Estimated by a model fitted to DFT

- ferroelectric orthorhombic hafnium oxide, boron–lutetium complex (B(Hf)–Lu(Hf)): estimated HSE06 (remark: shallow levels aren't counted) transition level (3-/4-) above E_v 5.65 eV
- 4H-SiC [P63mc], S on C's site next to S on Si's site: estimated HSE06 (remark: shallow levels aren't counted) transition level (4+/2+) above E_v 0.35 eV